* InZr2Se4 (Fd-3m), (111) surface: ML-r²SCAN work function 3.8 eV
* Fe4Sn3 intermetallic (C2/m, no. 12), (110)-oriented surface: ML-r²SCAN work function 4.5 eV